crystal  space group  theory  remark  highest Γ-point phonon frequency [cm⁻¹]
lithium scandate  I-4, no. 82  ML-r²SCAN  without LO-TO splitting  646
titanium disulfate  C2/m, no. 12  ML-r2SCANh  without LO-TO splitting  1378
V2SmK3O8  P-3m1, no. 164  ML-r²SCAN  without LO-TO splitting  962
HYMgWN4  P21/c  ML-r²SCAN  without LO-TO splitting  2688
Pd4In2ZnAl2Y  C2/m, no. 12  ML-r²SCAN  without LO-TO splitting  296
Ni3BaO4  Cm, no. 8  ML-r²SCAN  without LO-TO splitting  658
rubidium copper trichloride  P21/c, no. 14  ML-r²SCAN  without LO-TO splitting  321
SnSrS2  Pmn21, no. 31  ML-r2SCAN+rVV10  without LO-TO splitting  269